Estimated by a model fitted to DFT

crystal & space group & system & method & remark & result \\
\hline
α-quartz SiO2 & P3221 & nearest-neighbour configuration of one Mg atom in place of a host Si atom and the As-on-O substitution & ML-estimated HSE06 & shallow levels aren't counted & 0/-1 transition level relative to the CBM (downward) 3.71 eV \\
Si & Fd-3m & cobalt migration by the vacancy mechanism, diamond-cubic, on Si's site, paired with a vacancy of Si, charge 0 & ML-estimated HSE06 & - & long-range migration barrier 1.27 eV \\
4H-SiC & P63mc & K-on-Si substitution as a nearest neighbour of the Mg_C substitutional defect & ML-estimated HSE06 & shallow levels aren't counted & energy of the 0/-1 transition below the conduction band bottom 1.8 eV \\
theta-Al2O3 & - & Si on Al's site next to Sn on Al's site & ML-predicted HSE06 & - & binding energy with pair and constituents neutral 2.05 eV \\
monoclinic HfO2 & - & 1NN complex of a single Cr interstitial with the O_i defect & ML-predicted HSE06 & shallow levels aren't counted & location of ε(+4/+3) above the valence band edge 1.13 eV \\